# Surrogate-model predictions for materials that may not exist (not first-principles results)

[ML-DFT-r2SCAN] Cu31Ge6Ga14 in R3m: predicted band gap = 0.00 eV